Surrogate-model predictions

Task: estimate the estimated HSE06 result for V(Si)-Feᵢ in diamond cubic silicon (remark: shallow levels aren't counted).
Answer: (+/0) level relative to the valence band maximum 0.12 eV

Task: estimate the ML-estimated HSE06 result for N(O)-Crᵢ in polar orthorhombic hafnium oxide (Pca2₁, no. 29) (remark: shallow levels aren't counted).
Answer: (2−/3−) level relative to the valence band maximum 5.52 eV

Task: estimate the ML-HSE06 result for Fe on Al's site next to interstitial Li in α-Al2O3 (R-3c) (remark: shallow levels aren't counted).
Answer: (+/0) level relative to the valence band maximum 3.53 eV

Q: What does estimated HSE06 give for Sn(Si)-V(C) in 3C-silicon carbide (remark: shallow levels aren't counted)?
A: The (+/0) level relative to the valence band maximum is 1.71 eV.

Q: What does ML-estimated HSE06 give for B on In's site next to Hf on In's site in bixbyite In2O3 (Ia-3) (remark: shallow levels aren't counted)?
A: The (2+/+) level relative to the valence band maximum is 0.41 eV.